Surrogate-model predictions

Formula	Space group	System	Theory	Remark	Result
α-Al2O3	-	Sn substituting for Al paired with the Al vacancy	ML-estimated HSE06	-	fixed-charge binding energy for Sn_Al(+1) + v_Al(+1) → Sn_Al–v_Al(+2) 0.25 eV
wurtzite gallium(III) nitride	P6$_{3}$mc, no. 186	Ta atom occupying a Ga lattice site complexed with the vanadium interstitial	ML-predicted hybrid DFT (HSE06)	-	pairing energy (positive if bound) for (Ta$_{\mathrm{Ga}}$-vanadium$_{\mathrm{i}}$)$^{+4}$ formed from Ta$_{\mathrm{Ga}}^{+2}$ + vanadium$_{\mathrm{i}}^{+2}$ -1.45 eV
zinc-blende ZnS	-	Si occupying one Zn site in the first coordination shell of the V_S defect	estimated HSE06	shallow levels aren't counted	thermodynamic +1/0 level above the valence band 1.94 eV
Hf0.5Zr0.5O2 in hafnia's polar orthorhombic form, with Hf and Zr in alternate (001) planes	-	single As atom replacing Hf in the first coordination shell of a single Y atom replacing Zr	ML-predicted HSE06	shallow levels aren't counted	0/-2 level relative to the VBM 3.6 eV
β-Si3N4	P63/m	complex of the Ge_Si substitutional defect and one Fe atom in place of a host Si atom at nearest-neighbour separation	ML-estimated HSE06	-	fixed-charge binding energy for Fe_Si(-1) + Ge_Si(0) → Fe_Si–Ge_Si(-1) -0.03 eV
AlN	P63mc	Ru migration by the interstitial mechanism, wurtzite, charge +4	ML-estimated r2SCAN	-	long-range migration barrier 2.72 eV
4H-SiC	-	Ge substituting for Si beside Cd in place of one C atom	ML-predicted HSE06	-	charge-neutral pair binding energy 0.17 eV
monoclinic HfO2	-	F on O's site next to interstitial Ni	ML-predicted HSE06	-	binding energy (positive if they attract) (F_O(+1) + Ni_i(-2) → F_O–Ni_i(-1)) 1.02 eV